Values estimated by a neural network for known or invented materials (not calculations):

[ML-DFT (r2SCAN)] NiCuBa2 (space group #164): phonon free energy Fph(50 K) = 15.9 meV per atom
[ML-DFT (r2SCAN)] Ti5SiAs2 (space group #140): phonon free energy Fph(50 K) = 43.5 meV per atom
[ML-r²SCAN+rVV10] NiMnTeSe (space group #160): phonon free energy Fph(50 K) = 26.2 meV per atom
[ML-DFT (r2SCAN)] Ni(SCN)2 (space group C2/m): phonon free energy Fph(50 K) = 90.8 meV per atom
[ML-r²SCAN+rVV10] Cu2BeSnTe4 (space group #82): phonon free energy Fph(50 K) = 28.3 meV per atom
[ML-r²SCAN+U] YCrF4 (space group #140): phonon free energy Fph(50 K) = 46.6 meV per atom
[ML-DFT (r2SCAN)] NiPd3Si4 (space group #11): phonon free energy Fph(50 K) = 40.7 meV per atom
[ML-r²SCAN+rVV10] AgYS2 (space group #122): phonon free energy Fph(50 K) = 29.1 meV per atom
[ML-r²SCAN+rVV10] AsOI2 (space group #5): phonon free energy Fph(50 K) = 32.4 meV per atom
[ML-DFT (r2SCAN)] Hf3Pd3As4 (space group #64): phonon free energy Fph(50 K) = 25.3 meV per atom
[ML-DFT (r2SCAN)] CaAg2Ge2 (space group I4/mmm): phonon free energy Fph(50 K) = 22.8 meV per atom
[ML-r²SCAN+rVV10] In6Co2Ge3S5 (space group #115): phonon free energy Fph(50 K) = 31.4 meV per atom